Properties predicted by machine learning for known or invented materials.

Within ML-r2SCAN shifted to the HSE06 gap, Sr₃O₂(SO₄) (space group P1̄) is found to have a photon energy hν at the 1 per micron onset of direct absorption of 5.1 eV.
Within ML-r2SCAN shifted to the HSE06 gap, ScYO₃ (space group C2/c) is found to have a photon energy hν at the 1 per micron onset of direct absorption of 6.2 eV.
sodium metathioantimonite (space group C2/m) was studied in ML-r2SCAN shifted to the HSE06 gap, where its photon energy hν at the 1 per micron onset of direct absorption equals 1.3 eV.
Sr4Zr3O10 (space group I4/mmm) was studied in ML-r2SCAN shifted to the HSE06 gap, where its photon energy hν at the 1 per micron onset of direct absorption equals 5.4 eV.